{"compound": "amorphous Si95Ca5 oxynitride with 65% N", "method": "ML-r2SCAN+rVV10", "remark": "a learned potential made the glass", "formation energy [eV per atom]": -1.7}
{"compound": "amorphous As32Sb15Si15Se38", "method": "ML-r2SCAN+rVV10", "remark": "a learned potential made the glass", "formation energy [eV per atom]": -0.1}